Hf–Si–La–O glass (24.7 at.% Hf, 6.1 at.% Si, 3 at.% La and 66.2 at.% O) by ML-r²SCAN+rVV10 (remark: a learned potential made the glass) => formation energy E_f -3.60 eV per atom
SiN:H glass (29 at.% Si, 34 at.% N and 37 at.% H, ρ = 2.140 g/cm³) by ML-r²SCAN+rVV10 (remark: a learned potential made the glass) => formation energy E_f -0.66 eV per atom
In–Zr–Hf–O glass (13.5 at.% In, 11 at.% Zr, 11 at.% Hf and 64.4 at.% O) by ML-r²SCAN+rVV10 (remark: a learned potential made the glass) => formation energy E_f -3.04 eV per atom
Te–Y–O glass (20.1 at.% Te, 15.8 at.% Y and 64 at.% O) by ML-r²SCAN+rVV10 (remark: a learned potential made the glass) => formation energy E_f -2.25 eV per atom
amorphous Ti65Nb20Bi15 oxide by ML-r²SCAN+rVV10 (remark: a learned potential made the glass) => formation energy E_f -2.97 eV per atom
GaTeSe glass (atomic ratio Ga:Te:Se = 19:64:17) by ML-r²SCAN+rVV10 (remark: a learned potential made the glass) => formation energy E_f -0.15 eV per atom
WPSeS glass (atomic ratio W:P:Se:S = 20:9:46:25) by ML-r²SCAN+rVV10 (remark: a learned potential made the glass) => formation energy E_f -0.38 eV per atom
AsPSe glass (atomic ratio As:P:Se = 20:12:68) by ML-r²SCAN+rVV10 (remark: a learned potential made the glass) => formation energy E_f 0.00 eV per atom
Hf–Zr–O–N glass (32.3 at.% Hf, 5.3 at.% Zr, 36.8 at.% O and 25.6 at.% N) by ML-r²SCAN+rVV10 (remark: a learned potential made the glass) => formation energy E_f -2.86 eV per atom
Zr–Ti–Hf–O glass (23.3 at.% Zr, 6.7 at.% Ti, 3.3 at.% Hf and 66.7 at.% O) by ML-r²SCAN+rVV10 (remark: a learned potential made the glass) => formation energy E_f -3.61 eV per atom
Si–P–Ti–O glass (18.9 at.% Si, 8 at.% P, 5.1 at.% Ti and 68 at.% O) by ML-r²SCAN+rVV10 (remark: a learned potential made the glass) => formation energy E_f -2.83 eV per atom
FeP glass (atomic ratio Fe:P = 31:69) by ML-r²SCAN+rVV10 (remark: a learned potential made the glass) => formation energy E_f -0.32 eV per atom